Crystal; Symmetry; Theory; Remark; Log moment slope with log volume
Pr2MnVZn2IrRh3; P3; ML-r²SCAN; 4f moments left out; 0.64